| Compound | Space group | Case | Functional | Result |
|---|---|---|---|---|
| Ca<sub>3</sub>Be<sub>3</sub>Hg<sub>2</sub>Se<sub>4</sub>S<sub>4</sub> | P2<sub>1</sub> | - | ML-DD-r2SCANH with spin-orbit coupling | lowest direct band-to-band transition energy minus band gap in DD-r2SCANH 0.008 eV |
| ZnMgSnO4 | Pnma | - | ML-r²SCAN | splitting of the top two valence bands 0.002 eV |
| ordered Mg<sub>0.5</sub>Zn<sub>0.5</sub>Cr<sub>5</sub> | P-3m1 | - | ML-GGA-PBEsol | density ρ 7.04 g/cm^3 |
| monazite-type yttrium orthophosphate | - | T = 300 K | ML-r²SCAN | heat-capacity-weighted anharmonic phonon linewidth as a percentage of frequency 1.85 |